All results below come from a machine-learned surrogate that estimates what the named method would give; none is a calculation or measurement. Some random noise has been added.

Evaluating the neutral complex binding energy for Fe at an interstitial site and Au at a site normally held by N in adjacent positions in the Si2N2O lattice with ML-HSE06 gives 3.4 eV.
If ML-r2SCAN+rVV10 is used for CuAu(101) on ζ-Fe2N-type V2C(110) with 1.2e15 atoms/cm² of S where the two meet (remark: this method has passed no lab check, and failed one on pairs that react), the resulting relaxed work of separation is 1.15 J/m2.
ML-r2SCAN puts the relaxed work of separation (cost per unit area of detaching the film, with the impurity on the more favourable face) for an interface holding O at 1/2 monolayer coverage between Bi(0001) and WO3(-101) (monoclinic tungsten trioxide structure) (remark: not checked against measurements) at about 0.3 J/m².
Estimated binding energy (energy released when two neutral defects form a neutral pair) for an empty O lattice site next to the As-on-O substitution in rutile GeO2 (ML-HSE06): about 1.8 eV.
For a system consisting of a single Ag atom replacing Si in the first coordination shell of H occupying one Si site in SiGe (remark: all defects neutral), the ML-HSE06 defect-pair binding energy is about 1.33 eV.
Using ML-HSE06, we find that the stepwise interstitial binding energy for an interstitial F atom attached to a vacant site bordered by four Te in substitutional positions in Si (Fd-3m) (remark: all defects neutral) is 1.01 eV.
